Machine-learning estimates, not calculations

compound; symmetry; case; method; association energy (energy released on pairing) for (Nb_{Hf}–Nb_{Hf})′ from Nb_{Hf}′ + Nb_{Hf}× [eV]
HfO2; #29; pair made of Nb on the Hf site and Nb on the Hf site; surrogate HSE06 hybrid DFT; 0.25